crystal & space group & system & functional & remark & result \\
\hline
BiFeCr$_2$O$_8$ & C2/m & - & ML-r2SCAN+U and HSE06 & - & low-frequency dielectric constant 26.4 \\
TcMgO3 & P21/m & - & ML-r2SCAN+rVV10 & - & electron effective mass m* 3.1 m_0 \\
a-Be$_{0.6}$Ta$_{0.4}$O$_{1.9}$/1L-MoS$_2$ & - & - & ML-r2SCAN with hybrid band edges & a learned potential made the glass; this method failed a lab check & CBO (Be$_{0.6}$Ta$_{0.4}$O$_{1.9}$ relative to MoS$_2$) 1.79 eV \\
rhombohedral NaErS$_2$(10$\bar{1}$4) on a tetragonal lanthanum oxychloride (001) substrate & - & - & ML-r2SCAN+rVV10 & this method failed a lab check & interfacial work of separation 0.57 J/m^2 \\
P42/mnm MoO2(100) on Fm-3m AgCl(110) & - & - & ML-r2SCAN+rVV10 with HSE06 band edges & this method failed a lab check & n-type Schottky barrier height 1.36 eV \\
a-Y$_{0.6}$Ba$_{0.4}$O$_{1.3}$/gallium nitride & - & - & ML-r2SCAN with hybrid band edges & a learned potential made the glass; this method failed a lab check & CBO (Y$_{0.6}$Ba$_{0.4}$O$_{1.3}$ relative to GaN) 1.32 eV \\
1L-α-In$_2$Se$_3$ (tetrahedral indium down) in contact with vanadium(110) & - & - & ML-r2SCAN+rVV10 & - & W$_{ad}$ (unrelaxed) 5.72 J/m^2 \\
ZnZrN$_2$ & P3m1 & Zr$_\text{i}$ defect & ML-HSE06 & further charges may be stable & charge-state transition level (0/-1) referenced to the VBM 2.57 eV \\
Mn$_2$Sc$_2$S$_5$ & P2/c & - & ML-r2SCAN+rVV10 & without LO-TO splitting & highest optical phonon frequency at Γ 352 cm⁻¹ \\
Ga3GeO6 & Ia-3 & (110) surface & ML-r2SCAN & - & vacuum work function 4.50 eV \\
cubic niobium-tin(100) on an orthorhombic zirconium digermanide (010) substrate, coincidence cell 2 & - & - & ML-r2SCAN+rVV10 & this method failed a lab check & interfacial work of separation 3.66 J/m^2 \\
RaGa4O7 & P63/m & - & ML-r2SCAN & - & electronic dielectric constant 3.60 \\
Y$_9$Ge$_4$Te$_9$ & Cm & - & ML-r2SCAN+rVV10 & - & compression modulus 56 GPa \\
NbVFe2Bi4O12 & R3 & - & ML-r2SCAN+U & without LO-TO splitting & highest optical phonon frequency at Γ 716 cm⁻¹ \\
Cs4Zn3As2Te2 & Cccm & - & ML-GW (G₀W₀@r2SCAN) & - & predicted band-gap energy 2.29 eV \\
Yb14CuSbH7Se8 & P-6m2 & - & ML-r2SCAN & - & elastic shear modulus 39.4 GPa \\
amorphous SiO$_2$/HfO$_2$ interface modified by an oxide layer of 75 at.% B and 25 at.% Ba on a cation basis & - & - & ML-r2SCAN & a learned potential made the glass; this method failed a lab check; the HfO2 is largely crystalline & threshold voltage shift -0.684 V \\
1L-MoTe$_2$ in contact with bismuth(0001) & - & - & ML-r2SCAN+rVV10 & - & W$_{ad}$ (unrelaxed) 0.30 J/m^2 \\
Ti$_5$ZnGa$_2$Ru$_4$Au$_4$ & Amm2 & - & ML-r2SCAN & - & elastic shear modulus 66 GPa \\
Zn$_3$Sb$_2$O$_8$ & P2$_1$/c & - & ML-HSE06, on the structure from r2SCAN & - & optical dielectric constant ε$_∞$ calculated with HSE06 3.59 \\
Mg$_6$BeCd$_2$O$_{14}$ & R3m & - & ML-r2SCAN & - & elastic shear modulus 53 GPa \\
AlAgSn$_4$ & P4/mcc & - & ML-r2SCAN & - & compression modulus 57 GPa \\
amorphous SiO$_2$/HfO$_2$ interface modified by an oxide layer of 50 at.% Ce and 50 at.% Ti on a cation basis & - & - & ML-r2SCAN & a learned potential made the glass; this method failed a lab check; the HfO2 is largely crystalline & threshold voltage shift -0.388 V \\
glassy Ni$_{63}$Pd$_{22}$Si$_6$N$_9$ & - & - & ML-r2SCAN & a learned potential made the glass; the modulus is about 15% above a fully relaxed glass's & Young's modulus 104 GPa \\